{"formula": "CaAl2Si2O8", "sg": "P-1", "case": "point defect Li_Ca", "xc": "ML-r2SCAN with HSE06 band edges", "remark": "further charges may be stable", "transition level above valence band (0/-1) [eV]": 1.76}